ML estimates for real and hypothetical materials

Task: estimate the ML-r2SCAN+rVV10 result for As₃P₂Pd₁₀Se₁₅ (No. 12) (remark: without LO-TO splitting).
Answer: highest phonon wavenumber at q = 0 (without LO–TO splitting) 428 1/cm

Q: What does ML-r2SCAN+rVV10 with HSE06 band edges give for P63/mmc Hf(0001) on P63/mmc Na3Sb(0001) (remark: this method failed a lab check)?
A: The barrier height ΦBn is -0.29 eV.

Q: What does ML-HSE06 give for Br on O's site in ScVO4 (I41/a) (remark: further charges may be stable)?
A: The E(+/0) - E_VBM is 2.37 eV.

Task: estimate the ML-HSE06 + spin-orbit coupling result for the AlAs₀.₆₂₅Sb₀.₃₇₅/In₀.₄₃₇₅Ga₀.₅₆₂₅As₀.₈₁₂₅P₀.₁₂₅Sb₀.₀₆₂₅ heterojunction, pseudomorphic on GaAs(001) (remark: this method failed a lab check).
Answer: valence band offset of AlAs₀.₆₂₅Sb₀.₃₇₅ with respect to In₀.₄₃₇₅Ga₀.₅₆₂₅As₀.₈₁₂₅P₀.₁₂₅Sb₀.₀₆₂₅ -0.09 eV

Task: estimate the ML-HSE06 + spin-orbit coupling result for In0.5625Al0.4375As0.4375Sb0.5625/InP0.6875Sb0.3125 on ZnTe(001) (remark: this method failed a lab check).
Answer: valence band offset of In₀.₅₆₂₅Al₀.₄₃₇₅As₀.₄₃₇₅Sb₀.₅₆₂₅ with respect to InP₀.₆₈₇₅Sb₀.₃₁₂₅ 0.13 eV

Q: What does ML-r2SCAN+rVV10 with HSE06 band edges give for V_{Sn} in ZnCd₃Sn₂As₅P₃ (No. 8) (at the chemical potential limit most favorable to the defect) (remark: further charges may be stable)?
A: The defect formation energy E^f for a mid-gap Fermi level is 1.84 eV.

Q: What does ML-r2SCAN with HSE06's shift give for amorphous Si64Nb18Zr18 oxide (remark: a learned potential made the glass; this method failed a lab check)?
A: The estimated optical band gap (Tauc) is 4.85 eV.

Task: estimate the ML-r2SCAN+rVV10 result for a-C₀.₇₆Si₀.₂₄ (3.203 g/cc) (remark: a learned potential made the glass).
Answer: tensile modulus 432 GPa

Q: What does ML-r2SCAN+rVV10 give for amorphous C75La15B10 oxide (remark: a learned potential made the glass)?
A: The density is 3.53 g/cc.

Task: estimate the ML-r²SCAN result for the (100) surface of Sr2NbWN5 (Cmc21) (from the bulk band edges).
Answer: E_vac − E_VBM 4.48 eV

Task: estimate the ML-r2SCAN+rVV10 result for the InGaAs₂(110) surface (No. 122).
Answer: E_vac − E_VBM 5.17 eV

Q: What does ML-r²SCAN give for amorphous W71Al29 oxide (remark: a learned potential made the glass)?
A: The static dielectric constant ε0 is 8.1.